# Learned estimates of DFT results for possibly hypothetical materials (not calculations)

ML-r²SCAN+rVV10 run on AgGaSeTe (Cc) (remark: without LO-TO splitting) finished: highest optical phonon frequency at Γ = 239 cm-1